Output of a DFT surrogate for known or invented materials (not first-principles results).

| compound | theory | VBM of the film relative to the substrate [eV] |
|---|---|---|
| hexagonal MgTe(10-10)/cubic GaP(110) interface | ML-r²SCAN+rVV10 with HSE06 band edges | -0.32 |
| Fm-3m BaF2(110) on F-43m LuNiSb(110) | ML-r²SCAN+rVV10 with HSE06 band edges | -6.83 |